Estimates, from a fitted model

Columns: ML-estimated Poisson's ratio σ; ML-estimated room-temperature thermal conductivity [W/(cm K)]
EuGa0.1B2.9O6 is 0.28 0.063
IrCdTi4 (F-43m, cubic) is 0.30 0.149
Zr2Hf3B3N2 (Fm-3m, cubic) is 0.21 0.334
trifluorophosphine (PF3) is 0.27 0.0172
Ta4HfGeS4 is 0.26 0.0408
Tl2Ag2PdI6 is 0.33 0.00234
Si2P2O is 0.21 0.112
Mo2Mn3 is 0.25 0.102
Rb0.3Cs0.7I is 0.27 0.0079
CaK2O2 is 0.27 0.0365
Ti3Si0.35Ge0.65C2 is 0.20 0.327
Zr3Si2C3N2 (Fm-3m, cubic) is 0.22 0.183
Dy2BaFe2O7 is 0.30 0.0356
Cu6GaSiN4 is 0.34 0.0278
Mg3Sb1.99O0.01 is 0.33 0.0166
Hf0.8Ti0.2N0.935 is 0.25 0.426